Calculated results with some random noise added

approximate HSE06 run on monoclinic HfO2, carbon in place of one oxygen atom paired with indium on the hafnium site (remark: the host may rearrange around C_O–In_Hf(+5); the host may rearrange around C_O(+6); C_O(+6) may not be converged) finished: complex binding energy, C_O(+6) + In_Hf(-1) → C_O–In_Hf(+5) = 1.98 eV
approximate HSE06 run on wurtzite AlN, Hf on Al's site next to O on N's site finished: binding energy associated with Hf_Al(+1) + O_N(+1) → Hf_Al–O_N(+2) = -1.15 eV
approximate HSE06 run on wurtzite GaN, Ca on Ga's site next to In on Ga's site finished: E_B (neutral) = 0.05 eV
approximate HSE06 run on 4H-SiC, Cl_C-P_Si complex (remark: Cl_C–P_Si(+4) may not be converged) finished: binding energy (positive if they attract) (Cl_C(+3) + P_Si(+1) → Cl_C–P_Si(+4)) = -2.09 eV
approximate HSE06 run on ZB InP, V_P defect and Se on the P sublattice on neighbouring sites (remark: the host may rearrange around Se_P–v_P(0)) finished: binding energy evaluated at the conduction band's bottom = 0.91 eV
approximate HSE06 run on bixbyite In2O3, interstitial O next to interstitial O finished: binding energy for O_i(-2) + O_i(0) → O_i–O_i(-2) = 0.38 eV
approximate HSE06 run on zinc-blende GaSb [F-43m], Be on Ga's site next to Te on Sb's site finished: charge-neutral pair binding energy = 1.06 eV
approximate HSE06 run on germanium, In at a Ge site beside an Al_Ge substitution finished: binding energy associated with Al_Ge(-1) + In_Ge(-1) + 2 h⁺ → Al_Ge–In_Ge(0) = 0.22 eV
approximate HSE06 run on α-Al2O3, C at an O site paired with Mg substituting for Al finished: binding energy for C_O(+1) + Mg_Al(-1) → C_O–Mg_Al(0) = 0.68 eV
approximate HSE06 run on alpha-quartz SiO2 [P3221], C on Si's site next to interstitial Cu (remark: C_Si–Cu_i can rearrange into a lower defect) finished: neutral-state association energy = 1.41 eV
approximate HSE06 run on Hf0.5Zr0.5O2 in hafnia's polar orthorhombic form, with Hf and Zr in alternate (001) planes, La_Hf substitution next to a Si_Hf substitution finished: binding energy of the 0 complex = 0.44 eV
approximate HSE06 run on cubic BN, nearest-neighbor pair of a vacant nitrogen site and a C_B substitution (remark: C_B–v_N(-2) can rearrange into a lower defect; the host may rearrange around C_B–v_N(-2); C_B–v_N can rearrange into a lower defect; v_N can rearrange into a lower defect) finished: defect-pair binding energy for C_B(-1) + v_N(-1) → C_B–v_N(-2) = 3.96 eV